Estimates, from a fitted model

Columns: ML-estimated band gap [eV]; ML-estimated bulk modulus [GPa]; ML-estimated melting point [K]; ML-estimated shear modulus μ [GPa]; ML-estimated heat conductivity [W/(cm K)]
Cu₁.₉₅Zn₁.₀₇₈Cd₀.₀₂₂Sn₀.₉₆Se₄: 1.03 61 1122 25 0.0339
Ca₃Cu₀.₄Fe₀.₆IrO₆: 1.06 130 1684 49 0.0271
Dy3Mo(BrO2)3: 2.78 74 1573 34 0.0158
TaPdF7: 3.06 19 714 14 0.0218
Co(BrO₃)₂: 3.73 24 583 15 0.0249
EuSe₀.₂S₀.₈: 1.76 57 2186 35 0.0260
Pt₀.₉₉₇Te₀.₀₀₃O₂: 1.39 230 1513 100 0.68
CaN₂YO₈: 4.66 65 1011 26 0.0229
Al1.21Ga0.79O3: 6.73 220 1986 120 0.098
InBiTe₂: 0.25 35 849 17 0.0076
CsSb(WO₄)₂: 3.45 48 1093 25 0.0133
Sn₂SbS₁.₃₈Se₀.₆₂I₃: 1.56 21 678 10 0.00461
Ca₆La₂Zr₄S₁₇: 1.99 67 1670 33 0.0124
Mg₀.₂₅Zn₀.₇₅SiAs₂: 1.81 73 1294 39 0.065
Lu₀.₆₉Yb₀.₃₁VO₄: 3.61 150 2063 56 0.0495
BaH₄N₂: 3.70 24 689 14 0.0259
LiHo(CO₃)₂: 6.41 80 1210 41 0.0268
LiLu₂I₃O₅: 2.95 66 1402 25 0.0170
La₄InSbSe₉: 1.50 51 1465 25 0.0057
ScGaO3 (space group Pnma): 5.18 200 2025 100 0.064
K₂In₂SiS₆: 3.26 22 1087 12 0.0115
Na₂BaSnO₄: 3.74 67 1614 33 0.0243
SrCa₂P₂O₈ (space group R3̄): 7.43 90 1745 47 0.0223
Tl₉H₁₂Pd₂N₃Cl₂₂: 2.19 15 444 5.8 0.0052